Surrogate-model predictions

Within estimated HSE06, Mn at a Ga site beside a F atom occupying an O site in beta-Ga2O3 is found to have a pair binding energy at total charge 0 of 0.63 eV.
Ga on Mg's site next to Sc on Mg's site in MgO (space group Fm-3m) was studied in surrogate HSE06, where its neutral binding energy equals 1.5 eV.
Within ML-estimated HSE06, Fe on W's site next to Re on W's site in bulk 2H-WS2 is found to have a binding energy (positive if they attract) (Fermi level at the conduction band's bottom) of 0.54 eV.
Ca substituting for Si adjacent to the As-on-Si substitution in α-quartz SiO2 was studied in ML-estimated HSE06, where its pair binding energy (As_Si(+1) + Ca_Si(0) → As_Si–Ca_Si(+1)) equals 1.08 eV.
Substitutional C on the Si sublattice next to an extra, interstitial Mn atom in 4H-SiC was studied in ML-predicted HSE06, where its complex binding energy for total charge +1 equals 1.92 eV.
F on O's site next to Se on O's site in bixbyite In2O3 was studied in estimated HSE06, where its association energy for F_O(+1) + Se_O(+4) → F_O–Se_O(+5) equals -1.03 eV.
Within estimated HSE06, N on S's site next to P on Zn's site in zinc-blende ZnS (space group F-43m) is found to have a binding energy in the neutral charge state of 3.41 eV.
Within ML-estimated HSE06, beryllium in place of one boron atom next to hafnium substituting for boron in cubic BN is found to have an energy gain upon Be_B(-1) + Hf_B(0) → Be_B–Hf_B(-1) of 0.23 eV.
Within ML-HSE06, one Be atom in place of a host Hf atom adjacent to N occupying one O site in ferroelectric orthorhombic HfO2 is found to have a binding energy (positive if they attract) (Be_Hf(0) + N_O(+3) → Be_Hf–N_O(+3)) of 4.63 eV.
Within estimated HSE06, the Sr_Al-Sr_Al pair in α-Al2O3 is found to have a defect-pair binding energy for Sr_Al(+1) + Sr_Al(+1) → Sr_Al–Sr_Al(+2) of 0.96 eV.
The first-neighbour pair formed by the O_i defect and interstitial Ni in silicon was studied in ML-estimated HSE06, where its defect-pair binding energy for Ni_i(0) + O_i(0) → Ni_i–O_i(0) equals 0.36 eV.
A V_Y vacancy paired with a Fe_i interstitial in bixbyite Y2O3 was studied in ML-predicted HSE06, where its neutral-state association energy equals 6.32 eV.
One F atom in an interstitial position next to Al occupying one C site in C (space group Fd-3m) was studied in ML-HSE06, where its fixed-charge binding energy (q = -2) equals -0.97 eV.
Within ML-HSE06, the Fe_Ga substitutional defect and substitutional Mn on the Ga site side by side in wurtzite GaN is found to have a binding energy with the Fermi level at mid-gap of 0.22 eV.
The 1NN complex of Al at a site normally held by Hf with P occupying one Hf site in Hf0.5Zr0.5O2 in hafnia's polar orthorhombic form, with Hf and Zr in alternate (001) planes was studied in surrogate HSE06, where its charge-conserving binding energy for Al_Hf(-1) + P_Hf(-3) → Al_Hf–P_Hf(-4) equals 0.13 eV.
An empty Si lattice site next to Cr at an interstitial site in β-Si3N4 (space group P63/m) was studied in ML-HSE06, where its pair binding energy (v_Si(0) + Cr_i(+2) → v_Si–Cr_i(+2)) equals 4.57 eV.